These calculated values have been blurred a little, so none is exact

approximate DFT-r2SCAN predicts that vacancy-mediated As diffusion on the Si sublattice in 3C-silicon carbide (charge state 0, unpaired electrons: 1) has an energy barrier for three-dimensional migration of 4.45 eV.
approximate DFT-HSE06 predicts that a W–Ca defect pair (W_{Hf}–Ca_{Hf}) in monoclinic hafnium oxide (remark: the host may rearrange around Ca_Hf–W_Hf(+3); the host may rearrange around Ca_Hf–W_Hf(+2)) has a (3+/2+) defect level above the top of the valence band of 0.13 eV.